Learned estimates of DFT results for possibly hypothetical materials (not calculations):

When trigonal Cu2CoSrGe2 (P31m) is calculated with ML-r²SCAN, the imaginary dielectric function ε2 (interband only) at 0.75 eV is 28.5. When orthorhombic Sr4Sn7Ge2Ru2Pt2 (Cmmm) is calculated with ML-r²SCAN, the imaginary dielectric function ε2 (interband only) at 0.75 eV is 36.8. When hexagonal GaCuPdMg3La3 (P-6) is calculated with ML-r²SCAN, the imaginary dielectric function ε2 (interband only) at 0.75 eV is 50.4. We ran ML-r²SCAN on CaNb2Ru3 (P4/mmm) and found that its imaginary dielectric function ε2 (interband only) at 0.75 eV is 44.3.